# Learned estimates of DFT results for real and hypothetical materials (not calculations)

With ML-r²SCAN, we obtain for Zr9Ti35GeN35 (space group Cm, #8) a K0 of 245 GPa. With ML-r²SCAN+rVV10, we obtain for PaIn11As6Pb2S12 (space group P63mc) a K0 of 44.9 GPa. With ML-r²SCAN+U, we obtain for Ni2GeBi2O7 (space group P21, #4) a K0 of 82 GPa. With ML-r²SCAN+rVV10, we obtain for Mg2Ti2MnFeTe10 (space group P63mc) a K0 of 37.4 GPa. Calculations on TiNbAl7InGa2 (space group P4/nmm, #129) with ML-r²SCAN yield a K0 of 103 GPa. With ML-r²SCAN, we obtain for TmBO3 (space group C2/c, #15) a K0 of 186 GPa. Calculations on PbMn2SnO8 (space group C2) with ML-r²SCAN+U yield a K0 of 136 GPa. Calculations on Nb3PtC4 (space group Cmmm, #65) with ML-r²SCAN yield a K0 of 299 GPa. Calculations on SrBi2ThSi3O12 (space group P213, #198) with ML-r²SCAN yield a K0 of 83 GPa. Calculations on CsSr10W3N21 (space group P2/m) with ML-r²SCAN yield a K0 of 65 GPa. Calculations on YZr2In (space group P4/mmm, #123) with ML-r²SCAN yield a K0 of 76 GPa. With ML-r²SCAN, we obtain for CoRu2S4 (space group Cm, #8) a K0 of 118 GPa. Calculations on La2CoNi9 (space group Immm, #71) with ML-GGA-PBEsol yield a K0 of 153 GPa. Calculations on ordered Hf0.5Zr0.5NCl0.5Br0.5 (space group Pm, #6) with ML-r²SCAN yield a K0 of 33.7 GPa. With ML-r²SCAN, we obtain for Gd2Zn2O5 (space group Pbcn, #60) a K0 of 138 GPa. Calculations on ordered CaLaAgSe1.5S1.5 (space group P21, #4) with ML-r²SCAN yield a K0 of 56 GPa. With ML-r²SCAN, we obtain for KTi2Cd4 (space group I4/mmm) a K0 of 44.2 GPa. With ML-r²SCAN+rVV10, we obtain for LaGaAg4Se6 (space group Amm2) a K0 of 56 GPa. With ML-r²SCAN, we obtain for TiMoIr2 (space group P-421c, #114) a K0 of 285 GPa. With ML-r²SCAN, we obtain for Sc14In3NiB (space group F-43m, #216) a K0 of 69 GPa. Calculations on Er4Ta3Si2 (space group Cmmm, #65) with ML-r²SCAN yield a K0 of 96 GPa. With ML-r²SCAN+rVV10, we obtain for C12H10MnN4O10 (space group C2/c, #15) a K0 of 28.4 GPa. With ML-r²SCAN, we obtain for SrC2P2 (space group I4/mmm, #139) a K0 of 58 GPa. With ML-r²SCAN, we obtain for Zr2Sc5In8Si3Ag3 (space group Pmma, #51) a K0 of 87 GPa.